Fe4Mg3Ta (P4/mmm, No. 123)
functional: ML-DFT-r2SCAN
reflectivity (550 nm): 54.2 %

Mg2Mn2NiPt3 (P3m1, No. 156)
functional: ML-DFT-r2SCAN
reflectivity (550 nm): 55.9 %

GaInNi3Rh4Si2Zn2 (Pm, No. 6)
functional: ML-DFT-r2SCAN
reflectivity (550 nm): 51.5 %

La2NAg (P4/mmm)
functional: ML-DFT-r2SCAN
reflectivity (550 nm): 35.4 %

B4Co3FeNb2 (I4/mmm, No. 139)
functional: ML-DFT-r2SCAN
reflectivity (550 nm): 56.1 %

AlLa6Zn5 (Immm, No. 71)
functional: ML-DFT-r2SCAN
reflectivity (550 nm): 61.1 %

La8Ru2Zn (C2/m, No. 12)
functional: ML-DFT-r2SCAN
reflectivity (550 nm): 60.5 %

Hf3NbN (C2/m)
functional: ML-DFT-r2SCAN
reflectivity (550 nm): 53.6 %

YGa10ReRu (R3)
functional: ML-DFT-r2SCAN
reflectivity (550 nm): 54.2 %

AuCu14Ge7Mo14Pd (Pnma, No. 62)
functional: ML-DFT-r2SCAN
reflectivity (550 nm): 57.2 %

BiPt2Tl (P-6m2, No. 187)
functional: ML-DFT-r2SCAN
reflectivity (550 nm): 60.2 %

BeMgMnRh (F-43m, No. 216)
functional: ML-DFT-r2SCAN
reflectivity (550 nm): 51.7 %

CuSn3 (Pm-3m)
functional: ML-DFT-r2SCAN
reflectivity (550 nm): 85.9 %

MgNi2Pd3Te12 (R3m, No. 160)
functional: ML-r2SCAN+rVV10
reflectivity (550 nm): 65.1 %

AlCu3Mn2N15Pt7 (I4/mmm, No. 139)
functional: ML-DFT-r2SCAN
reflectivity (550 nm): 41.4 %

HfNi2Si (P63/mmc, No. 194)
functional: ML-DFT-r2SCAN
reflectivity (550 nm): 42.6 %

Si5Y2 (P-62m, No. 189)
functional: ML-DFT-r2SCAN
reflectivity (550 nm): 62.4 %

NiRhTa6 (Pm-3, No. 200)
functional: ML-DFT-r2SCAN
reflectivity (550 nm): 65.8 %

TcMn6Os (P-6m2)
functional: ML-DFT-r2SCAN
reflectivity (550 nm): 57.9 %

NiTa2 (I4/mcm, No. 140)
functional: ML-DFT-r2SCAN
reflectivity (550 nm): 57.4 %

MnY2Zn16 (R3m, No. 160)
functional: ML-DFT-r2SCAN
reflectivity (550 nm): 59.9 %

BaSrMg2Sn2 (P-3m1)
functional: ML-DFT-r2SCAN
reflectivity (550 nm): 49.9 %

CoS2SeY4 (P4/mnc, No. 128)
functional: ML-DFT-r2SCAN
reflectivity (550 nm): 32.0 %

La3Ni4Zn2 (C2/m, No. 12)
functional: ML-DFT-r2SCAN
reflectivity (550 nm): 56.8 %